Calculated results with some random noise added

According to approximate r2SCAN, the interstitial F atom carrying total charge +1 in cubic BN (remark: r2SCAN's barrier changed by +0.38 eV from the smaller supercell to the larger, so it may not be converged in the cell's size) has an activation energy for migration (in all three dimensions) of 1.88 eV.

According to approximate HSE06, the In_Hf-S_O pair in monoclinic HfO2 (space group P21/c) (remark: a level of In_Hf–S_O may be missing) has an equilibrium binding energy at the conduction band's bottom of 0.46 eV.